Machine-learning estimates, not calculations

| compound | method | remark | work of separation W_sep [J m-2] |
|---|---|---|---|
| P63mc MoN(10-10) on Pm-3m BaMoO3(100) | estimated r2SCAN+rVV10 | - | 3.3 |
| hexagonal YCu₅(0001)/tetragonal Ba₂ZnN₂(001) interface | estimated r2SCAN+rVV10 | this method failed a lab check: work of separation | 1.5 |